Properties predicted by machine learning for possibly hypothetical materials (not first-principles results):

## a-Hf0.6Zn0.4O1.6/indium antimonide stack
ML-r²SCAN with hybrid band edges results
remark: a learned potential made the glass; this method failed a lab check
electron injection barrier: 2.70 eV

## a-Nb0.9Hf0.1O2.45/gallium arsenide stack
ML-r²SCAN with hybrid band edges results
remark: a learned potential made the glass; this method failed a lab check
electron injection barrier: 0.59 eV